# Values estimated by a neural network for known or invented materials (not first-principles results)

ML-r²SCAN run on Hf2In2Ni2GaAl [P-4m2] finished: bulk over shear modulus = 2.1
ML-r²SCAN run on Cu2MgVSeS3 [Cm] finished: bulk over shear modulus = 3.0